Surrogate-model predictions:

compound	symmetry	method	predicted band gap [eV]
BeAl2Po4	I-4	ML-HSE06	1.66
CeCuSb2	P4/nmm	ML-HSE06	0.00